Surrogate-model predictions

silicon, complex of one Mn atom in an interstitial position and an extra Cu atom between lattice sites at nearest-neighbour separation / ML-estimated HSE06 / energy lowering upon pairing, Cu_i(+1) + Mn_i(0) → Cu_i–Mn_i(+1) 0.54 eV
bixbyite Sc2O3, mobile interstitial F carrying total charge -1 / ML-estimated r2SCAN / migration energy 1.78 eV